{"formula": "crystalline TaScC2 on amorphous HfO2 with 7 O/nm² between them", "xc": "ML-r²SCAN", "remark": "a learned potential made the glass; this method failed a lab check", "Φ_m,eff [eV]": 3.75}
{"formula": "Ca6Mg2Ge", "sg": "P-62m", "xc": "ML-r2SCAN+rVV10", "bulk elastic modulus [GPa]": 26.2}
{"formula": "K2MnO3", "sg": "No. 63", "xc": "ML-r2SCAN+U", "valence-band hole effective mass [m0]": 5.1}
{"formula": "hexagonal GaN (11-20) with a NaCl (100) overlayer, coincidence cell 2", "xc": "ML-r2SCAN+rVV10 with HSE06 band edges", "valence-band edge of the film above that of the substrate [eV]": -2.54}
{"formula": "In2SSe", "sg": "No. 179", "xc": "ML-r²SCAN", "predicted energy band gap [eV]": 1.08}
{"formula": "BaFMgP", "sg": "No. 129", "case": "(100) face, from the bulk band edges", "xc": "ML-HSE06", "ionization potential (IP) [eV]": 4.31}
{"formula": "Ni7PdW2", "sg": "No. 12", "xc": "ML-r²SCAN", "formation energy [eV atom⁻¹]": -0.02}
{"formula": "amorphous Fe46Sr30Zr24 oxide", "xc": "ML-r2SCAN with HSE06's shift", "remark": "a learned potential made the glass; this method failed a lab check", "predicted optical gap E_opt from Tauc extrapolation [eV]": 4.41}
{"formula": "ScRu3Ba4", "sg": "Pm", "xc": "ML-r²SCAN", "predicted energy band gap [eV]": 0.00}
{"formula": "SbThYb2", "sg": "No. 63", "case": "(101) face", "xc": "ML-GGA-PBEsol", "vacuum work function [eV]": 3.22}
{"formula": "Al4GeRu5", "sg": "No. 123", "xc": "ML-r²SCAN", "unscreened plasma frequency [eV]": 6.65}
{"formula": "LiMgNbSe4", "sg": "No. 5", "xc": "ML-r²SCAN", "formation energy [eV atom⁻¹]": -1.12}
{"formula": "Cs2Li2S4Ti", "sg": "No. 132", "xc": "ML-r2SCANh", "static k value": 7.3}
{"formula": "LaxBi1−xLuO3 (x = 0.5)/LaxBi1−xInO3 (x = 0.5) on CaHfO3(001)", "xc": "an ML model of a dielectric-dependent hybrid+SOC", "remark": "this method failed a lab check", "valence-band edge of the first layer above that of the second layer [eV]": 0.24}
{"formula": "Ba10Ga3InNi6Zn3", "sg": "No. 5", "xc": "ML-r²SCAN", "shear modulus [GPa]": 10.2}
{"formula": "KSe2Y", "sg": "No. 166", "xc": "ML-r²SCAN", "remark": "without LO-TO splitting", "maximum zone-center phonon frequency (no LO-TO splitting) [1/cm]": 203}